Source of all values: a machine-learned model estimating the named method's output, not calculations or measurements. Some random noise has been added.

In the case of HfO2(101) (tetragonal zirconia structure) covered first with 8.9 atoms/nm² of Al and then with Os(0001) (remark: not checked against measurements), the relaxed work of separation (impurity left on the energetically preferred surface) from ML-predicted r2SCAN is 1.5 J/m².
Using ML-predicted r2SCAN, we find that the work of separation (relaxed separated slabs minus the joined interface, per unit area, with the impurity on its preferred side) for an overlayer of Mg(0001) on MgO(001) (rock salt structure) with Al at 1.11 monolayer coverage at the buried interface (remark: not checked against measurements) is about 0.56 J/m2.
The ML-predicted r2SCAN+rVV10 relaxed work of separation (impurity left on the energetically preferred surface) for Ir(111) bonded to Pt-ended delafossite-type PtCoO2(0001) with 1.0e15 O atoms per square centimetre in between (remark: this method has passed no lab check, and failed one on pairs that react) is 2.91 J/m².
If you need the relaxed work of separation for an interface holding 6.9e14 S atoms per square centimetre between Al(111) and calcium hexaboride-type YB6(111) (remark: not checked against measurements), ML-predicted r2SCAN gives about 0.4 J/m2.
